Rough figures, taken from calculations and perturbed at random

{"formula": "cubic Y₂O₃", "case": "nearest-neighbor Al_Y–V_O pair", "xc": "approximate HSE06 hybrid DFT", "binding energy (positive if they attract) (Fermi level at the host's own trapped hole's level) [eV]": -0.1}
{"formula": "diamond cubic Si", "sg": "No. 227", "case": "nearest-neighbor Sn_Si–Zn_Si pair", "xc": "approximate HSE06 hybrid DFT", "binding energy (positive if they attract) (Fermi level at the conduction band's bottom) [eV]": -0.53}
{"formula": "monoclinic ordered Hf₀.₅Zr₀.₅O₂", "sg": "No. 7", "case": "nearest-neighbor N_O–Ta_Hf pair, ordered mixed crystal", "xc": "approximate HSE06 hybrid DFT", "remark": "the host may rearrange around N_O–Ta_Hf(+6); N_O–Ta_Hf(+6) may not be converged; the host may rearrange around N_O(+5); N_O(+5) may not be converged", "binding energy (positive if they attract) (N_O(+5) + Ta_Hf(+1) → N_O–Ta_Hf(+6)) [eV]": -0.55}
{"formula": "4H-SiC", "sg": "No. 186", "case": "nearest-neighbor Cl_C–Nᵢ pair", "xc": "approximate HSE06 hybrid DFT", "remark": "Cl_C–N_i(+2) is lower with its parts further apart", "transition level above valence band (+2/0) [eV]": 0.93}
{"formula": "wurtzite GaN", "sg": "No. 186", "case": "nearest-neighbor B_Ga–Gaᵢ pair", "xc": "approximate HSE06 hybrid DFT", "remark": "B_Ga–Ga_i(+3) has rearranged away from the named sites", "binding energy (positive if they attract) (Fermi level at mid-gap) [eV]": 3.61}
{"formula": "rutile SnO₂", "sg": "No. 136", "case": "Cᵢ migration, charge state +4", "xc": "approximate r2SCAN meta-GGA", "migration barrier (along [0 0 1]) [eV]": 1.01}
{"formula": "beta-Ga₂O₃", "sg": "No. 12", "case": "nearest-neighbor Al_Ga–Si_Ga pair", "xc": "approximate HSE06 hybrid DFT", "binding energy (positive if they attract) (Fermi level at the conduction band's bottom) [eV]": 0.04}
{"formula": "zinc blende BAs", "sg": "No. 216", "case": "Alᵢ migration, charge state +3", "xc": "approximate HSE06 hybrid DFT", "migration barrier (in all three dimensions) [eV]": 2.28}
{"formula": "o-HfO₂", "sg": "No. 29", "case": "nearest-neighbor C_O–Y_Hf pair", "xc": "approximate HSE06 hybrid DFT", "binding energy (positive if they attract) (C_O(+1) + Y_Hf(-1) → C_O–Y_Hf(0)) [eV]": 0.61}
{"formula": "2H-AlN", "case": "nearest-neighbor Nᵢ–Nᵢ pair", "xc": "approximate HSE06 hybrid DFT", "transition level above valence band (-1/-2) [eV]": 3.5}
{"formula": "alpha-quartz GeO2", "sg": "P3121", "case": "vacancy of O next to a vacancy of O", "xc": "approximate HSE06 hybrid DFT", "transition level above valence band (0/-1) [eV]": 5.59}
{"formula": "α-Al₂O₃", "sg": "No. 167", "case": "nearest-neighbor Ca_Al–Mg_Al pair", "xc": "approximate HSE06 hybrid DFT", "remark": "the host may rearrange around Ca_Al–Mg_Al(+2); the host may rearrange around Ca_Al–Mg_Al(+1)", "transition level above valence band (+2/+1) [eV]": 0.46}
{"formula": "monoclinic ZrO₂", "sg": "No. 14", "case": "nearest-neighbor F_O–V_Zr pair", "xc": "approximate HSE06 hybrid DFT", "remark": "the host may rearrange around F_O–v_Zr(+1); the host may rearrange around F_O–v_Zr(0); F_O–v_Zr can rearrange into a lower defect", "transition level above valence band (+1/0) [eV]": 1.6}
{"formula": "zinc-blende CdTe", "sg": "F-43m", "case": "As on Te's site next to a vacancy of Cd", "xc": "approximate HSE06 hybrid DFT", "remark": "As_Te–v_Cd(+2) can rearrange into a lower defect; the host may rearrange around As_Te–v_Cd(-1); As_Te–v_Cd can rearrange into a lower defect", "transition level below conduction band (+2/-1) [eV]": 1.2}
{"formula": "hexagonal La₂O₃", "sg": "No. 164", "case": "lanthanum-vacancy-assisted migration of lanthanum-site scandium, charge state -3", "xc": "approximate r2SCAN meta-GGA", "migration barrier (within the (0 0 1) plane) [eV]": 1.75}
{"formula": "beta-Si₃N₄", "case": "nearest-neighbor Al_Si–Ge_Si pair", "xc": "approximate HSE06 hybrid DFT", "remark": "Al_Si–Ge_Si(-3) has rearranged away from the named sites; some electrons of Al_Si–Ge_Si(-3) may be the host's own", "binding energy (positive if they attract) (Al_Si(-1) + Ge_Si(-2) → Al_Si–Ge_Si(-3)) [eV]": -0.71}
{"formula": "alpha-quartz SiO2", "sg": "P3221", "case": "interstitial O next to interstitial O", "xc": "approximate HSE06 hybrid DFT", "transition level above valence band (+1/0) [eV]": 0.46}
{"formula": "zinc blende ZnSe", "sg": "No. 216", "case": "zinc-vacancy-assisted migration of zinc-site silicon, charge state 0", "xc": "approximate HSE06 hybrid DFT", "migration barrier (in all three dimensions) [eV]": 2.03}
{"formula": "hexagonal BN", "case": "nearest-neighbor Be_B–V_B pair", "xc": "approximate HSE06 hybrid DFT", "remark": "Be_B–v_B(0) can rearrange into a lower defect; Be_B–v_B(0) has rearranged away from the named sites; Be_B–v_B can rearrange into a lower defect", "transition level above valence band (0/-1) [eV]": 2.12}
{"formula": "MgO", "sg": "Fm-3m", "case": "F on O's site next to Ti on Mg's site", "xc": "approximate HSE06 hybrid DFT", "binding energy (positive if they attract) (F_O(+1) + Ti_Mg(0) → F_O–Ti_Mg(+1)) [eV]": -0.22}
{"formula": "tetragonal SrTiO₃", "sg": "No. 140", "case": "Agᵢ migration, charge state +1", "xc": "approximate r2SCAN meta-GGA", "migration barrier (in all three dimensions) [eV]": 1.31}
{"formula": "zinc blende InP", "case": "nearest-neighbor Zn_In–V_P pair", "xc": "approximate HSE06 hybrid DFT", "transition level above valence band (+2/0) [eV]": 0.82}
{"formula": "zinc blende GaAs", "sg": "No. 216", "case": "nearest-neighbor Be_Ga–Se_As pair", "xc": "approximate HSE06 hybrid DFT", "binding energy (positive if they attract) (between neutral defects) [eV]": 1.53}
{"formula": "zincite (ZnO)", "case": "nearest-neighbor Ag_Zn–S_O pair", "xc": "approximate HSE06 hybrid DFT", "remark": "the host may rearrange around S_O(+2)", "binding energy (positive if they attract) (Ag_Zn(+1) + S_O(+2) → Ag_Zn–S_O(+3)) [eV]": 2.67}